Machine-learning estimates, not calculations

Q: What does ML-predicted r2SCAN+rVV10 give for P4132 Nb3Al2C(100) on Cmcm ZrSi2(010)?
A: The work of separation is 3.76 J/m².